Approximate values from a learned model for known or invented materials (not calculations)

We ran ML-LDA on CaZrN2(10-14) (R-3m) and found that its ionization energy is 3.52 eV.